NH₄BF₄ in #62
functional: ML-r²SCAN+rVV10 shifted to the HSE06 gap
refractive-index anisotropy at 589 nm: 0.0071

Na3Tl2RhO6 in C2/m
functional: ML-HSE06 hybrid DFT
estimated lowest direct bandgap including spin-orbit interaction: 1.88 eV